At the ML-r2SCAN+rVV10 level, K9Rb9PSe12S8 (Ima2) shows an effective hole mass of 8.8 m_0.
According to ML-HSE06 + spin-orbit coupling, InxGa1−xAs (x = 0.25)/Zn0.1875Cd0.8125S0.625Te0.375 on Si0.5Ge0.5(001) (remark: this method failed a lab check) has a VBO (first layer relative to the second layer) of 0.34 eV.
According to an ML model of a dielectric-dependent hybrid + spin-orbit coupling, AgTaO3/BiLuO3 on SrGeO3(001) (remark: this method failed a lab check) has a CBO (second layer relative to the first layer) of 0.94 eV.
At the ML-r²SCAN level, TiSi7C8 (F-43m, cubic) shows an enthalpy of formation of -0.25 eV per atom.
At the ML-HSE06 level, a Si-on-Ga substitution (SiGa) in GaAlP2 (R3m, rhombohedral) (remark: further charges may be stable) shows a transition level ε(+1/0) measured from the VBM of 2.23 eV.
According to ML-r²SCAN, CuAl3PN5 (P21, monoclinic) has a modulus of rigidity (G) of 121 GPa.
At the ML-HSE06 level, amorphous S96Pa4 oxide (remark: a learned potential made the glass) shows an estimated bandgap energy with band tails included of 4.82 eV.
At the ML-r2SCAN with HSE06 band edges level, the Ca5Si3/Ge(001) interface (remark: this method failed a lab check) shows an electron Schottky barrier of 0.45 eV.
At the ML-r²SCAN level, β-Zr2O(PO4)2 shows an ε_s of 10.5.
At the ML-r²SCAN level, the (001) surface plane of Rb2Mg3SiAs4 (Ibam, orthorhombic) shows an IP of 2.08 eV.
According to ML-r²SCAN, Li3GdS3 (P-31m, trigonal) (temperature: 300) has an isotopically pure average lattice thermal conductivity at 300 K (r2SCAN, BTE) of 4.0 W m-1 K-1.
According to ML-HSE06, on the structure from r2SCAN+U, LuCr3Bi2O9 (Pnma, orthorhombic) has a high-frequency dielectric constant of 5.79.
According to ML-r2SCAN+rVV10 with HSE06 band edges, the cubic CeO2(111)/rhombohedral NaYS2(10-14) interface has a VBO (film relative to the substrate) of -1.67 eV.
At the ML-r2SCAN+rVV10 level, 1L BiOBr on an Al(110) electrode shows an unrelaxed work of separation W_sep of 0.31 J m⁻².
According to ML-r²SCAN, AlZrF7 (P21/c, monoclinic) has an effective hole mass of 16.4 m_0.
According to ML-HSE06, a F-on-O substitution (FO) in KNa2P3O9 (P-1, triclinic) (remark: further charges may be stable) has an acceptor ionization energy (0/-1) of 4.46 eV.